These calculated values have been blurred a little, so none is exact

approximate HSE06 gives a vacancy of Al next to a vacancy of As in zinc-blende AlAs in F-43m (remark: v_Al can rearrange into a lower defect) a pair binding energy (positive means attraction) for (Va$_\text{Al}$-Va$_\text{As}$) (q = +2) from Va$_\text{Al}$ (q = 0) + Va$_\text{As}$ (q = +2) of 1.55 eV. approximate HSE06 predicts that an interstitial F atom paired with a La substitutional on Zr in monoclinic ZrO$_2$ (remark: La_Zr–F_i(+1) can rearrange into a lower defect; the host may rearrange around La_Zr–F_i(+1); a lower state of La_Zr–F_i(+1) may be missing; the host may rearrange around La_Zr–F_i(0)) has a (+1/0) level relative to the valence band maximum of 0.6 eV. approximate HSE06 predicts that N on O's site next to Y on Hf's site in monoclinic HfO2 in P21/c (remark: the host may rearrange around N_O–Y_Hf(+5); N_O–Y_Hf(+5) may not be converged; N_O(+5) may not be converged) has a pair binding energy (positive means attraction) for (N$_\text{O}$-Y$_\text{Hf}$) (q = +5) from N$_\text{O}$ (q = +5) + Y$_\text{Hf}$ (q = 0) of 1.28 eV. approximate HSE06 gives a Sn substitutional on Ga paired with a Sc substitutional on Ga in wurtzite GaN in No. 186 a pair binding energy (positive means attraction) for n-type limit, E$_F$ = E$_c$ of -0.24 eV. approximate HSE06 gives a Si substitutional on Ga paired with a S substitutional on O in monoclinic Ga$_2$O$_3$ (remark: S_O–Si_Ga(+5) has rearranged away from the named sites; S_O–Si_Ga(+5) may not be converged; the host may rearrange around S_O–Si_Ga(+5); S_O(+4) may not be converged; the host may rearrange around S_O(+4)) a pair binding energy (positive means attraction) for (S$_\text{O}$-Si$_\text{Ga}$) (q = +5) from S$_\text{O}$ (q = +4) + Si$_\text{Ga}$ (q = +1) of -1.16 eV. approximate HSE06 gives Al on Si's site next to Mg on Si's site in beta-Si3N4 in P63/m a (−1/−2) level's depth below the conduction band minimum of 4.52 eV. approximate HSE06 predicts that As on Ga's site next to C on As's site in zinc-blende GaAs in F-43m has a (+1/0) level relative to the valence band maximum of 1.12 eV. approximate HSE06 gives an interstitial H atom paired with a Cl substitutional on O in α-Al$_2$O$_3$ in No. 167 a pair binding energy (positive means attraction) for (Cl$_\text{O}$-H$_\text{i}$) (q = 0) from Cl$_\text{O}$ (q = +1) + H$_\text{i}$ (q = -1) of 0.88 eV. approximate HSE06 predicts that a F substitutional on O paired with a F substitutional on O in wurtzite BeO in No. 186 (remark: F_O–F_O(-3) may not be converged) has a (−2/−3) level relative to the valence band maximum of 8.64 eV. approximate HSE06 predicts that a substitutional Be atom paired with a substitutional As atom in cubic diamond (C) has a (0/−1) level relative to the valence band maximum of 2.29 eV. approximate HSE06 gives an interstitial H atom paired with an interstitial H atom in cubic Sc$_2$O$_3$ in No. 206 a pair binding energy (positive means attraction) for Fermi level at the host's own trapped hole's level of -0.22 eV. approximate HSE06 predicts that an O substitutional on S paired with a Cl substitutional on S in 2H-MoS$_2$ in No. 194 has a pair binding energy (positive means attraction) for neutral pair from neutral constituents of 0.2 eV.